monoclinic Ac1 Cs2 S4 Y1 in P2/m, no. 10 by ML-r2SCAN+rVV10 shifted to the HSE06 gap -> optical absorption coefficient for vertical transitions at a wavelength of 589 nm 0 per μm
Ca5(PO4)3F in P63/m by ML-r²SCAN -> constant-volume specific heat capacity at 298 K 0.73 J g⁻¹ K⁻¹
rhombohedral Al1 Ga1 Sb2 in R3m, no. 160, Mg dopant on an Al site (Mg_Al), at the chemical potential limit most favorable to the defect by ML-r2SCAN+rVV10 with HSE06 band edges (remark: further charges may be stable) -> E_f(q = 0, EF = E_VBM) 0.9 eV
triclinic Mg1 Mn1 O1 S1 in P1, no. 1 by ML-r²SCAN -> hole density-of-states effective mass 6 m_0